ML estimates for materials that may not exist.

| Crystal | Symmetry | Case | Functional | Remark | Result |
|---|---|---|---|---|---|
| Pd6SnS3Se2 | R3m, no. 160 | - | ML-DFT-HSE06 | - | predicted band gap 0.0 eV |
| GdMn12 | P6_3mc, no. 186 | - | ML-DFT-r2SCAN | - | plasma frequency 1.3 eV |
| cubic KCl (100)/tetragonal Pb2ZrTiO6 (110) [perovskite (100)] stack | - | - | ML-r²SCAN+rVV10 with HSE06 band edges | - | Ev(KCl) - Ev(Pb2ZrTiO6) -1.6 eV |
| amorphous Ga25S31Te44 | - | - | an ML model of a learned potential | - | density 4.6 g cm⁻³ |
| Sc2Pt on GaSb(110) | - | - | ML-DFT-r2SCAN | - | interface energy per unit area -0.1 J m-2 |
| Cr2Ge6Pd8Pt5 | P6_3/mmc, no. 194 | - | ML-DFT-r2SCAN | - | predicted band gap 0.0 eV |
| KTaO3/K0.5Ag0.5NbO3 on SrSn0.75Ti0.25O3(001) | - | - | an ML model of a dielectric-dependent hybrid + spin-orbit coupling | this method failed a lab check | Ec(K0.5Ag0.5NbO3) - Ec(KTaO3) -0.6 eV |
| β-BaCu4S3 (011)/rhombohedral B (11-20) stack, lattice match 2 | - | - | ML-r²SCAN+rVV10 with HSE06 band edges | - | Ev(BaCu4S3) - Ev(B) -0.8 eV |
| Se46As23Si19Ge12 glass | - | - | ML-r²SCAN+rVV10 | a learned potential made the glass | Young's modulus (Y) 20 GPa |
| α-Pt2Si (101)/orthorhombic AlGaN2 (010) [wurtzite (10-10)] contact | - | - | ML-r²SCAN+rVV10 with HSE06 band edges | this method failed a lab check | Schottky barrier to the conduction band 2.3 eV |
| Ba2Ir2In3 | C2/m, no. 12 | (010) face | ML-RPBE | - | ΔE_S (RPBE) -2.1 eV |
| tetragonal Sn (100)/tetragonal CuInS2 (110) | - | - | ML-r²SCAN+rVV10 | this method failed a lab check | work of separation 0.6 J m-2 |
| hafnium | P6_3/mmc, no. 194 | dilute Au solute | ML-DFT-r2SCAN | - | solution energy E_sol (elemental solute reference) -0.5 eV |
| MnFe4Lu2P | I4/mcm | neutral Fe vacancy, Fe-rich | ML-DFT-r2SCAN | - | E_form 1.2 eV |
| Mg64Ta24Hf12 glass | - | - | ML-DFT-r2SCAN | a learned potential made the glass | density 6.3 g cm⁻³ |
| Ca8La | I4/mmm, no. 139 | - | ML-DFT-r2SCAN | - | E_form 0.0 eV per atom |
| K4Cd2CuF10 | P2/m, no. 10 | - | ML-r²SCAN+U | - | me* 17 m_0 |
| Ba2Ca2As2O | I4/mmm, no. 139 | - | ML-r²SCAN+rVV10 | without LO-TO splitting | ω_max(Γ) 331 cm⁻¹ |
| NiAl (110) bonded to Zr-terminated aluminium diboride-type ZrB2 (0001) | - | - | ML-r²SCAN+rVV10 | this method failed a lab check | work of separation 4.0 J m-2 |
| CsNa(S2)2 | P-1 | - | ML-DFT-r2SCAN | - | mh* 4 m_0 |
| SiAsSe | Pnna, no. 52 | - | ML-r²SCAN+rVV10 | - | me* 0.6 m_0 |
| LaSn2 | Cmcm, no. 63 | neutral Vac_Sn center, tin-rich environment | ML-DFT-r2SCAN | - | E_form 1.2 eV |
| Cu3SnS8 | R-3, no. 148 | (0001) face | ML-r²SCAN+rVV10 | - | surface energy σ 0.4 J m-2 |